Estimated by a model fitted to DFT

GeO2 (P42/mnm), Mo migration by the interstitial mechanism, rutile, charge +1 by ML-r2SCAN -> diffusion barrier 1.34 eV
SiC (P63mc), interstitial N atoms, q = +1, 4H by ML-HSE06 -> kinetic barrier to long-range diffusion 2.68 eV
ZnTe, O_Te with a neighbouring V_Te in charge state +2, zinc-blende by ML-predicted r2SCAN -> activation energy for migration 1.42 eV
rutile SnO2, Zr on interstitial sites with charge +3 by ML-estimated r2SCAN -> migration barrier 1.07 eV
HfO2 (Pca21), C substituting Hf and migrating via a Hf vacancy, q = -4, polar orthorhombic by estimated HSE06 -> kinetic barrier to long-range diffusion 2.94 eV
zinc-blende AlAs, O_i carrying total charge 0 by ML-predicted r2SCAN -> energy barrier for diffusion (excluding formation) 2.1 eV
CdTe, Ti_int^+2, zinc-blende by surrogate r2SCAN -> activation energy for migration 0.81 eV
ZrO2 (P42/nmc), interstitial W atom, q = +1, tetragonal by ML-r2SCAN -> energy barrier for diffusion (excluding formation) 2.07 eV
bcc Nb, vacancy-mediated Te_Nb (V_Nb partner) by surrogate r2SCAN -> migration energy 1.17 eV
zinc-blende GaSb, interstitial Lu atoms carrying total charge +3 by ML-predicted HSE06 -> activation energy for migration 1.44 eV
rock-salt MgO, Na substituting Mg and migrating via a Mg vacancy carrying total charge -3 by ML-predicted HSE06 -> migration energy 2 eV
YOF, interstitially diffusing S in the 0 charge state, rhombohedral by surrogate HSE06 -> migration barrier 1.08 eV
Ag, Zn_Ag–V_Ag pair, fcc by ML-predicted r2SCAN -> diffusion barrier 0.59 eV
wurtzite ZnO, -2 state of vacancy-assisted Nb on Zn sites (with V_Zn) by ML-predicted r2SCAN -> energy barrier for diffusion (excluding formation) 1.34 eV
bulk 2H-WSe2, interstitial Hf atom with charge 0 by ML-predicted HSE06 -> migration energy 1.64 eV
Ti, F_Ti–V_Ti complex, hcp by ML-r2SCAN -> hopping barrier for long-range diffusion 1.17 eV
YF3, Cu atom at an interstitial site [+1], orthorhombic by ML-predicted r2SCAN -> energy barrier for diffusion (excluding formation) 1.08 eV
CaF2 (Fm-3m), B interstitial carrying total charge +1, fluorite-type by estimated r2SCAN -> energy barrier for diffusion (excluding formation) 0.96 eV
BAs, Hf_i, q = +2, zinc-blende by ML-predicted r2SCAN -> diffusion barrier 2.39 eV
SrTiO3, F on interstitial sites in the -1 charge state, tetragonal by estimated r2SCAN -> long-range migration barrier 1.02 eV
Au (Fm-3m), Au-site Sn with an adjacent Au vacancy, fcc by estimated r2SCAN -> kinetic barrier to long-range diffusion 0.53 eV
AlN (P63mc), Al-site Ag with an adjacent Al vacancy, q = -5, wurtzite by surrogate r2SCAN -> long-range migration barrier 2.33 eV
HfSiO4 (I41/amd), interstitially diffusing P in the +3 charge state, zircon-type by surrogate HSE06 -> migration energy 1.86 eV
GaAs (F-43m), diffusing Ni interstitials, q = +2, zinc-blende by surrogate r2SCAN -> long-range migration barrier 0.69 eV
ZnSe (F-43m), substitutional Sc on the Zn sublattice diffusing with a Zn vacancy [-1], zinc-blende by ML-r2SCAN -> migration barrier 1.42 eV
Si2N2O, vacancy-mediated Ga_N (V_N partner), q = +1, orthorhombic by ML-predicted r2SCAN -> migration energy 3.92 eV
Al2O3 (C2/m), vacancy-mediated Se diffusion, θ-phase, on O's site, paired with a vacancy of O, charge +2 by ML-predicted r2SCAN -> migration barrier 2.63 eV
diamond, interstitial Si atoms [+2] by ML-predicted HSE06 -> migration barrier 2.73 eV
NiSi, Bi_Si with a neighbouring V_Si, orthorhombic by estimated r2SCAN -> migration barrier 1.91 eV
WS2, interstitial Ge atom in the +4 charge state, bulk 2H by surrogate r2SCAN -> migration barrier 1.44 eV
GaN, Pd on interstitial sites [+1], wurtzite by estimated HSE06 -> long-range migration barrier 0.63 eV
LiTaO3 (R3c), +1 state of Pd_i, rhombohedral by ML-estimated r2SCAN -> migration barrier 1.29 eV